Estimated by a model fitted to DFT

We ran ML-r2SCAN+rVV10 on Fd-3m LaRu2(111) on P42/mnm MoO2(101) and found that its work of separation is 2.75 J/m². When a Pt2Si3(0001) [P6_3/mmc]/Ti5Si4(001) [P4_12_12] junction is calculated with ML-r2SCAN+rVV10, the work of separation is 3.48 J/m². We ran ML-r2SCAN+rVV10 on BaO-terminated BaTiO3(001) (cubic perovskite structure) covered by Al3Sc(111) (remark: this method failed a lab check: a work of adhesion's change between two substrates) and found that its work of separation is 0.74 J/m². We ran ML-r2SCAN+rVV10 on an InOF(101) [Fddd]/GeTe(110) [Fm-3m] junction and found that its work of separation is 0.6 J/m².